* Zn2CdCaS4 (I-42m): ML-HSE06 hybrid DFT estimated energy gap 3.1 eV
* Ca2SF2 (P-3m1): ML-HSE06 hybrid DFT estimated energy gap 4.7 eV